Estimates, from a fitted model

Columns: ML-estimated enthalpy of formation ΔH_f [eV/atom]; ML-estimated Debye temperature [K]; ML-estimated bulk modulus [GPa]; ML-estimated shear modulus μ [GPa]; ML-estimated volume per atom V₀ [Å³/atom]
Rh5Ge3: -0.52, 324, 203, 70, 14.03
MgNi: -0.15, 396, 86, 39.9, 14.40
EuOF: -3.8, 358, 132, 56, 13.79
Si4S13: -0.62, 229, 12.8, 8.5, 24.2
Nb2SiSe4: -0.9, 268, 70, 40.6, 21.2
Tm5Au24: -0.45, 185, 134, 37.3, 18.50
Ca2Zr2O2: -2.2, 419, 101, 57, 17.47
Lu2F: -1.9, 241, 75, 40.4, 20.2
C2/m Y2S0.3O2.7: -3.9, 488, 141, 71, 14.94
Cu(SbF6)2: -2.3, 239, 20.8, 13.5, 13.74
Zr0.9682Ti0.0618Se2: -1.5, 219, 36.4, 23.2, 24.8
Na3MoN3: -0.47, 389, 49.5, 26.9, 15.25
Cu2O5: -0.23, 361, 51, 33.8, 11.27
Cs2Ge3Ga2O10: -2.1, 319, 49.7, 27.5, 16.77
Na2CaSe2O8: -1.7, 350, 43.8, 22.6, 13.80
RbTm2TlSn2O8: -2.6, 359, 113, 55, 14.79